Values estimated by a neural network for possibly hypothetical materials (not first-principles results):

With ML-r²SCAN+rVV10, we obtain for Bi<sub>2</sub>Rh [P2<sub>1</sub>/m, no. 11] an E<sub>form</sub> of -0.17 eV atom⁻¹.
With ML-DFT-r2SCAN, we obtain for lithium metagermanate (Li<sub>2</sub>GeO<sub>3</sub>) [C2/m, no. 12] an estimated E<sub>g</sub> of 5.28 eV.